Estimated by a model fitted to DFT

{"formula": "diamond-cubic Ge", "sg": "Fd-3m", "case": "N substitutional neighboring a Pt substitutional", "xc": "ML-HSE06", "binding energy (positive if they attract) (N_Ge(-1) + Pt_Ge(0) → N_Ge–Pt_Ge(-1)) [eV]": 1.4}
{"formula": "rock-salt ZrN", "case": "vacancy-assisted diffusion of substitutional Ru on N sites", "xc": "surrogate r²SCAN", "migration barrier [eV]": 4.08}
{"formula": "zircon-type HfSiO4", "case": "Al at the Si position neighboring Sr at the Si position", "xc": "ML-estimated HSE06", "remark": "shallow levels aren't counted", "transition level above valence band (-2/-3) [eV]": 2.78}
{"formula": "quartz (SiO2)", "sg": "P3221", "case": "Mg at the Si position neighboring Re at the Si position", "xc": "surrogate HSE06", "binding energy (positive if they attract) (Mg_Si(-2) + Re_Si(+1) → Mg_Si–Re_Si(-1)) [eV]": 2.39}
{"formula": "cubic GaAs", "case": "Mo at the Ga position neighboring Se at the As position", "xc": "ML-HSE06", "remark": "shallow levels aren't counted", "transition level above valence band (+1/0) [eV]": 0.73}
{"formula": "m-ZrO2", "case": "N at the O position neighboring W at the Zr position", "xc": "surrogate HSE06", "binding energy (positive if they attract) (N_O(-1) + W_Zr(+2) → N_O–W_Zr(+1)) [eV]": 1.28}
{"formula": "monoclinic Ga2O3", "case": "C at the Ga position neighboring S at the O position", "xc": "estimated HSE06", "binding energy (positive if they attract) (between neutral defects) [eV]": 1.08}
{"formula": "orthorhombic HfO2", "sg": "Pca21", "case": "Nb at the Hf position neighboring the H interstitial", "xc": "ML-HSE06", "remark": "shallow levels aren't counted", "transition level above valence band (-3/-4) [eV]": 5.86}
{"formula": "2H-WSe2", "case": "Ag at the W position neighboring Lu at the W position", "xc": "ML-predicted HSE06", "binding energy (positive if they attract) (Ag_W(0) + Lu_W(0) → Ag_W–Lu_W(0)) [eV]": 1.04}
{"formula": "zinc-blende ZnSe", "case": "interstitial Ti diffusion, charge state +1", "xc": "ML-r²SCAN", "migration barrier [eV]": 1.27}
{"formula": "zinc-blende AlAs", "case": "C at the As position neighboring Re at the Al position", "xc": "surrogate HSE06", "binding energy (positive if they attract) (C_As(-1) + Re_Al(0) → C_As–Re_Al(-1)) [eV]": 0.08}
{"formula": "rutile SnO2", "sg": "P42/mnm", "case": "As on Sn's site next to Ta on Sn's site", "xc": "estimated HSE06", "binding energy (positive if they attract) (between neutral defects) [eV]": 0.91}